Estimates for ideal, clean interfaces

P4132 Mo3Al2C(100) on Im-3m Na(110) by surrogate r²SCAN+rVV10 => work of separation 1.49 J/m²
Fm-3m Pt(111) on Fd-3m LaNi2(111) by surrogate r²SCAN+rVV10 => work of separation 4.06 J/m²